- CrZrO$_{4}$ [P2/c]: ML-r2SCAN+U electron effective mass m$_{n}$* (density of states) 4.1 m_e
- Sc$_{6}$PtCu$_{5}$ [P$\bar{6}$m2]: ML-r²SCAN B 99 GPa
- Mn$_{2}$VGa [Fm$\bar{3}$m]: ML-r²SCAN spin polarization of the current 79 %
- SmCuSn [P$\bar{6}$2m]: ML-r²SCAN imaginary part of the dielectric constant due to interband transitions at 3 eV 16.2
- Be$_{2}$SeS [P3m1]: ML-r2SCAN+rVV10 and r2SCAN magnitude of the hydrostatic piezoelectric strain constant 0.21 pC/N
- amorphous S87Ge8Si5 oxide: ML-r2SCAN+rVV10 (remark: a learned potential made the glass) mean number of nearest neighbours around a cation 4.16
- Tl$_{2}$CoF$_{6}$ [P2$_{1}$/c]: ML-r2SCAN+U total magnon bandwidth W$_{mag}$ 1.50 meV
- Mg$_{2}$Si$_{7}$Ni$_{2}$AgIr [P4/mmm]: ML-r²SCAN best-axis ρλ 14.6 ×10⁻¹⁶ Ω m²